Machine-learning estimates, not calculations

estimated r2SCAN gives interstitial Ta diffusion in GaAs [No. 216] (zinc-blende, +1 charge state) a migration barrier of 1.61 eV. estimated HSE06 predicts that interstitial Fe next to interstitial Mn in diamond cubic Si [Fd-3m] has a binding energy (positive if they attract) (between neutral defects) of 0.57 eV. ML-estimated HSE06 gives a pair made of N on the O site and interstitial F in rutile SnO2 a binding energy (positive if they attract) (N_O(0) + F_i(+1) → N_O–F_i(+1)) of 1.73 eV. ML-estimated HSE06 gives C on S's site next to interstitial Na in zinc-blende ZnS [F-43m] (remark: shallow levels aren't counted) a transition level below conduction band (+1/0) of 2.75 eV. ML-predicted HSE06 predicts that a pair made of Fe on the Zn site and Ta on the Zn site in InGaZnO4 [No. 10] (chemically ordered alloy) has a binding energy (positive if they attract) (Fe_Zn(+1) + Ta_Zn(+3) → Fe_Zn–Ta_Zn(+4)) of -0.8 eV. estimated HSE06 gives a pair made of interstitial Cl and interstitial Fe in w-AlN (remark: shallow levels aren't counted) a transition level above valence band (0/-1) of 4.07 eV. estimated HSE06 gives a pair made of Al on the C site and O on the C site in beta-SiC (remark: shallow levels aren't counted) a transition level above valence band (+3/+2) of 0.08 eV. ML-estimated HSE06 predicts that a pair made of Mg on the Sc site and Sb on the Sc site in cubic Sc2O3 has a binding energy (positive if they attract) (Mg_Sc(0) + Sb_Sc(+2) → Mg_Sc–Sb_Sc(+2)) of 0.2 eV. ML-predicted HSE06 predicts that a pair made of La on the Zr site and interstitial Li in HfZrO4 [No. 7] (chemically ordered alloy) (remark: shallow levels aren't counted) has a transition level below conduction band (+2/+1) of 5.12 eV. ML-estimated HSE06 predicts that a pair made of N on the O site and Te on the O site in α-Al2O3 [No. 167] (remark: shallow levels aren't counted) has a transition level above valence band (+1/0) of 2.97 eV. estimated r2SCAN gives interstitial Y diffusion in BN [No. 194] (hexagonal, +1 charge state) a migration barrier of 0.36 eV. ML-predicted r2SCAN gives interstitial W diffusion in Ga2O3 [No. 12] (β-phase, neutral) a migration barrier of 1.23 eV. estimated HSE06 predicts that a pair made of Al on the Zn site and interstitial K in B4 ZnO has a binding energy (positive if they attract) (between neutral defects) of -0.52 eV. estimated HSE06 predicts that a pair made of F on the O site and Mg on the Si site in sinoite (Si2N2O) has a binding energy (positive if they attract) (F_O(+1) + Mg_Si(0) → F_O–Mg_Si(+1)) of 1.58 eV. estimated HSE06 predicts that N on Ge's site next to interstitial F in diamond-cubic Ge [Fd-3m] has a binding energy (positive if they attract) (N_Ge(+1) + F_i(-1) → N_Ge–F_i(0)) of 1.13 eV. estimated r2SCAN gives interstitial Zr diffusion in GaN [No. 186] (wurtzite, neutral) a migration barrier of 1.81 eV. ML-predicted HSE06 predicts that a pair made of Nb on the Hf site and interstitial C in zircon-type HfSiO4 has a binding energy (positive if they attract) (Fermi level at mid-gap) of 1.2 eV. surrogate r2SCAN gives vacancy-assisted diffusion of substitutional S on Ni sites in NiSi2 [No. 225] (fluorite-type) a migration barrier of 2.89 eV. ML-estimated HSE06 predicts that Cu on Ge's site next to interstitial Be in α-quartz GeO2 [P3121] has a binding energy (positive if they attract) (Cu_Ge(-2) + Be_i(+2) → Cu_Ge–Be_i(0)) of 3.94 eV. estimated HSE06 predicts that a pair made of As on the O site and N on the O site in monoclinic HfO2 [No. 14] has a binding energy (positive if they attract) (Fermi level at the conduction band's bottom) of -0.14 eV. ML-estimated HSE06 gives a pair made of Sn on the In site and interstitial N in c-In2O3 (remark: shallow levels aren't counted) a transition level below conduction band (+1/0) of 0.84 eV. estimated HSE06 gives interstitial Re diffusion in InGaAs2 [No. 115] (ordered zinc-blende, +2 charge state) a migration barrier of 0.99 eV. estimated r2SCAN predicts that interstitial Y diffusion in ZrO2 [No. 137] (tetragonal, +3 charge state) has a migration barrier of 1.98 eV. ML-estimated HSE06 predicts that a pair made of Na on the Si site and interstitial F in low quartz (SiO2) has a binding energy (positive if they attract) (Fermi level at mid-gap) of 0.35 eV.